crystal; space group; case; method; remark; result
In0.125Ga0.875As0.125Sb0.875/In0.625Ga0.375As0.5P0.5 on In0.375Al0.625As(001); -; -; ML-HSE06+SOC; this method failed a lab check; conduction band offset ΔEc (positive if lower in In0.125Ga0.875As0.125Sb0.875) -0.49 eV
ZnY2Se4; P21/c; -; ML-B3LYP; -; static dielectric constant ε0 16.2
a-Si33.8Mg2.5O51N12.7; -; -; ML-r²SCAN with HSE06's shift; "a learned potential made the glass; this method failed a lab check"; estimated band gap energy by the Tauc method 5.84 eV
GeSi2Te5; P-3m1; (11-20) surface plane; ML-r²SCAN+rVV10; -; γ_surf 0.38 J m⁻²
TaNbTi; P3m1; (11-20) surface plane; ML-DFT (PBEsol); -; γ_surf 2.36 J m⁻²
AlBi2AgS5; Cmc21; -; ML-HSE06 hybrid DFT; -; estimated band gap Eg 1.92 eV
AlNSeS3; P1; -; ML-r2SCAN meta-GGA; without LO-TO splitting; maximum zone-center phonon frequency (no LO-TO splitting) 1016 cm-1
a-B15.1Al14.6Si13.3O28.5N28.5; -; -; ML-r²SCAN with HSE06's shift; "a learned potential made the glass; this method failed a lab check"; estimated band gap energy by the Tauc method 5.02 eV